Rough figures, taken from calculations and perturbed at random.

Approximate DFT-r2SCAN puts the binding energy of the solute-vacancy pair (positive when bound) for Mn migration by the vacancy mechanism in Al (Fm-3m, fcc, on Al's site, paired with a vacancy of Al) at 0.01 eV.
System: vacancy-assisted diffusion of substitutional chromium on tantalum sites in bcc Ta; functional: approximate DFT-r2SCAN; binding energy of the solute-vacancy pair (positive when bound): about 0.26 eV.
Within approximate DFT-r2SCAN, the binding energy of the solute-vacancy pair (positive when bound) for Al migration by the vacancy mechanism in Cu (Fm-3m, fcc, on Cu's site, paired with a vacancy of Cu) comes to 0.1 eV.
For vacancy-assisted diffusion of substitutional indium on molybdenum sites in bcc Mo, the binding energy of the solute-vacancy pair (positive when bound) at the approximate DFT-r2SCAN level of theory is 0.59 eV.
For In migration by the vacancy mechanism in Al (Fm-3m, fcc, on Al's site, paired with a vacancy of Al), approximate DFT-r2SCAN gives the binding energy of the solute-vacancy pair (positive when bound) as about 0.3 eV.
